Rough figures, taken from calculations and perturbed at random

At the approximate HSE06 level, migration of interstitial Ag in BN (P63/mmc) (hexagonal, charge 0, unpaired electrons: 1) shows a diffusion barrier (within the (0 0 1) plane) of 0.08 eV. According to approximate r2SCAN, Co on interstitial sites carrying total charge +1 in Cu2O (cuprite, unpaired electrons: 2) (remark: The search reached its limit of time before it had tried every likely hop, so a lower path is likelier than usual) has a migration barrier (in all three dimensions) of 0.33 eV. At the approximate r2SCAN level, the Ni interstitial carrying total charge 0 in zinc-blende GaSb shows an energy barrier for diffusion (excluding formation) (in all three dimensions) of 0.4 eV. According to approximate r2SCAN, the -2 state of diffusing C interstitials in ZnTe (F-43m) (zinc-blende) has an activation energy for migration (in all three dimensions) of 1.17 eV.